Neural-network predictions for known or invented materials (not calculations)

ML-r2SCAN meta-GGA run on InAuZn [Pnma] finished: interband ε2 at 1 eV = 53.2
ML-r2SCAN+U shifted to the HSE06 gap run on VNi3Li2O8 [No. 148] finished: estimated offset of the absorption onset above the band gap = 0.205 eV
ML-r2SCAN meta-GGA run on TaNaF6(110) surface [No. 225] finished: filled surface-state level above Ev = 0.532 eV
ML-r2SCAN meta-GGA run on AlGa2Ni3 [No. 191] finished: modulus of the electron spin polarization P(EF) = 4.4 %
ML-r2SCAN+rVV10 shifted to the HSE06 gap run on Ag2WTe4Se2 [No. 156] finished: direct absorption onset at α = 1 μm⁻¹ = 1.03 eV
ML-r2SCAN meta-GGA run on CuCoSc4 [No. 216] finished: normalized volume derivative of the magnetic moment, (V/M)(dM/dV) = 7.09
ML-r2SCAN+U+rVV10 run on MnCaK2Cl6 [No. 148] finished: Curie–Weiss temperature = -8 K
ML-r2SCAN meta-GGA run on Sr2Ag6GaGe [C2/m] finished: rms band velocity at the Fermi level = 5.73 ×10⁵ m/s
ML-r2SCAN meta-GGA run on TiCs3F7 [No. 127] finished: hole effective mass in the ab plane = 8.0 m_0
ML-r2SCAN meta-GGA run on LiZnF3 [Pnma] finished: vibrational free energy at 600 K = -80 meV/atom
ML-HSE06 hybrid DFT run on Bi3Cu4AsS4 [No. 123] finished: V/N = 20.4 Å^3/atom
ML-r2SCAN+U run on ZrMnSr2O6 [No. 225] finished: VB1–VB2 splitting in the spin channel of the VBM = 0.006 eV